Machine-learning estimates, not calculations

When Ca on Mo's site next to N on S's site in 2H-MoS2 (space group P63/mmc) is calculated with ML-predicted HSE06, the binding energy (positive if they attract) (Ca_Mo(0) + N_S(0) → Ca_Mo–N_S(0)) is 0.9 eV. When an aluminum-on-oxygen antisite complexed with the aluminum self-interstitial in α-Al₂O₃ is calculated with ML-predicted HSE06 (remark: shallow levels aren't counted), the transition level above valence band (+4/+2) is 2.8 eV. When a copper atom occupying a gallium lattice site complexed with a manganese atom occupying a gallium lattice site in GaAs is calculated with surrogate HSE06 (remark: shallow levels aren't counted), the transition level above valence band (+1/0) is 0.07 eV. We ran surrogate HSE06 on Na on Si's site next to a vacancy of O in Si2N2O (space group Cmc21) (remark: shallow levels aren't counted) and found that its transition level above valence band (-2/-3) is 4.35 eV. We ran surrogate HSE06 on a tungsten atom occupying a lanthanum lattice site complexed with an interstitial chromium atom in rhombohedral LaAlO₃ (space group R-3c, #167) and found that its binding energy (positive if they attract) (W_La(+3) + Cr_i(+4) → W_La–Cr_i(+7)) is -1.13 eV. We ran surrogate r²SCAN on nitrogen diffusing interstitially in 3C-SiC (doubly positive) and found that its migration barrier is 2.42 eV. When N migration by the interstitial mechanism in ZrO2 (space group P42/nmc) (tetragonal, charge -1) is calculated with estimated r²SCAN, the migration barrier is 1.18 eV. When a vacancy of N next to a vacancy of N in beta-Si3N4 (space group P63/m) is calculated with ML-HSE06, the binding energy (positive if they attract) (v_N(+1) + v_N(+1) → v_N–v_N(+2)) is -0.17 eV. When iron diffusing interstitially in tetragonal SnO (doubly positive) is calculated with surrogate r²SCAN, the migration barrier is 0.69 eV. When a molybdenum atom occupying a gallium lattice site complexed with a silicon atom occupying a nitrogen lattice site in GaN is calculated with ML-HSE06, the binding energy (positive if they attract) (Mo_Ga(+2) + Si_N(0) → Mo_Ga–Si_N(+2)) is 1.92 eV. When a calcium atom occupying a hafnium lattice site complexed with an interstitial sodium atom in monoclinic HfO₂ (space group P2₁/c, #14) is calculated with ML-HSE06, the binding energy (positive if they attract) (Fermi level at the host's own trapped hole's level) is 0.25 eV. We ran ML-estimated HSE06 on phosphorus diffusing interstitially in ordered crystalline InGaZnO₄ (singly negative) and found that its migration barrier is 1.03 eV. We ran surrogate HSE06 on a gallium atom occupying an aluminum lattice site complexed with a zinc atom occupying an aluminum lattice site in AlAs and found that its binding energy (positive if they attract) (Ga_Al(0) + Zn_Al(-1) → Ga_Al–Zn_Al(-1)) is -0.01 eV. We ran ML-estimated HSE06 on an antimony atom occupying a scandium lattice site complexed with a titanium atom occupying a scandium lattice site in C-type Sc₂O₃ and found that its binding energy (positive if they attract) (between neutral defects) is 0.26 eV. When a strontium atom occupying an indium lattice site complexed with an interstitial carbon atom in c-In₂O₃ is calculated with estimated HSE06, the binding energy (positive if they attract) (Sr_In(-1) + C_i(+2) → Sr_In–C_i(+1)) is 1.19 eV. We ran estimated r²SCAN on hafnium diffusing interstitially in bulk 2H-WSe₂ (net charge 0) and found that its migration barrier is 1.71 eV. We ran ML-HSE06 on an iron atom occupying an yttrium lattice site complexed with an interstitial sodium atom in cubic Y₂O₃ (space group Ia-3, #206) and found that its binding energy (positive if they attract) (between neutral defects) is 3.07 eV. When Cl on O's site next to Mg on Zn's site in wurtzite ZnO (space group P63mc) is calculated with ML-HSE06, the binding energy (positive if they attract) (between neutral defects) is -0.11 eV. We ran ML-estimated HSE06 on B on Si's site next to Pt on Ge's site in zinc-blende SiGe (space group F-43m) (an ordered alloy) and found that its binding energy (positive if they attract) (between neutral defects) is 0.6 eV. When a zinc atom occupying a germanium lattice site complexed with a missing oxygen atom in α-quartz GeO₂ is calculated with ML-estimated HSE06 (remark: shallow levels aren't counted), the transition level below conduction band (0/-1) is 1.44 eV. We ran estimated HSE06 on a nitrogen atom occupying an oxygen lattice site complexed with an interstitial copper atom in α-quartz SiO₂ and found that its binding energy (positive if they attract) (N_O(-1) + Cu_i(+1) → N_O–Cu_i(0)) is 2.01 eV. When a boron atom occupying a calcium lattice site complexed with an yttrium atom occupying a calcium lattice site in cubic CaF₂ is calculated with surrogate HSE06 (remark: shallow levels aren't counted), the transition level above valence band (+3/+2) is 0.43 eV. We ran estimated HSE06 on S on O's site next to Sr on Ga's site in beta-Ga2O3 (space group C2/m) (remark: shallow levels aren't counted) and found that its transition level above valence band (+1/-1) is 2.16 eV. When a magnesium atom occupying a tin lattice site complexed with a sodium atom occupying a tin lattice site in rutile SnO₂ is calculated with surrogate HSE06 (remark: shallow levels aren't counted), the transition level above valence band (-3/-4) is 2.41 eV. We ran estimated r²SCAN on arsenic diffusing interstitially in rutile TiO₂ (triply positive) and found that its migration barrier is 1.24 eV. When C on S's site next to Ge on Zn's site in zinc-blende ZnS (space group F-43m) is calculated with estimated HSE06 (remark: shallow levels aren't counted), the transition level above valence band (+1/0) is 0.62 eV. When scandium at a substitutional site complexed with the silicon self-interstitial in Si is calculated with surrogate HSE06 (remark: shallow levels aren't counted), the transition level above valence band (+2/+1) is 0.07 eV. When diffusion of gold-site cobalt via gold vacancies in Au is calculated with ML-r²SCAN, the migration barrier is 0.65 eV. When a tin atom occupying a lanthanum lattice site complexed with a zirconium atom occupying a lanthanum lattice site in A-La₂O₃ is calculated with surrogate HSE06 (remark: shallow levels aren't counted), the transition level above valence band (0/-2) is 4.71 eV. We ran surrogate r²SCAN on chlorine diffusing interstitially in zircon-type HfSiO₄ (triply positive) and found that its migration barrier is 0.86 eV. We ran ML-predicted r²SCAN on diffusion of aluminum-site potassium via aluminum vacancies in Al and found that its migration barrier is 1.24 eV. We ran surrogate HSE06 on a lutetium atom occupying a boron lattice site complexed with a niobium atom occupying a boron lattice site in cubic BAs (space group F-43m, #216) and found that its binding energy (positive if they attract) (Lu_B(0) + Nb_B(+1) → Lu_B–Nb_B(+1)) is 0.27 eV.